Machine-learning estimates, not calculations

Sr(111)–MgF2(110) (rutile type) interface
functional: estimated r2SCAN+rVV10
remark: this method failed a lab check: a work of adhesion's change between two substrates
work of separation: 0.5 J/m²